crystal  method  remark  estimated Tauc gap [eV]
a-Sb–Se–S (13 at.% Sb, 49 at.% Se and 38 at.% S)  ML-r²SCAN with HSE06's shift  a learned potential made the glass; this method failed a lab check  1.5
a-HfAlOx (Hf:Al = 54:46)  ML-r²SCAN with HSE06's shift  a learned potential made the glass; this method failed a lab check  5.7
amorphous zirconium titanium oxide (Zr0.54Ti0.46O2)  ML-r²SCAN with HSE06's shift  a learned potential made the glass; this method failed a lab check  4.2
a-SiBAlOx (Si:B:Al = 71:16:13)  ML-r²SCAN with HSE06's shift  a learned potential made the glass; this method failed a lab check  7.5
a-Ga–Ge–Si–Se (19 at.% Ga, 21 at.% Ge, 10 at.% Si and 50 at.% Se)  ML-r²SCAN with HSE06's shift  a learned potential made the glass; this method failed a lab check  1.3
amorphous Ge51Si49 oxide  ML-r²SCAN with HSE06's shift  a learned potential made the glass; this method failed a lab check  5.6
amorphous strontium boron oxide (B/(Sr+B) = 0.08)  ML-r²SCAN with HSE06's shift  a learned potential made the glass; this method failed a lab check  3.7
a-Si-Zr-Sr-La-O-N (cation ratio Si:Zr:Sr:La = 70:17:7:6, N/(N+O) = 0.17)  ML-r²SCAN with HSE06's shift  a learned potential made the glass; this method failed a lab check  4.7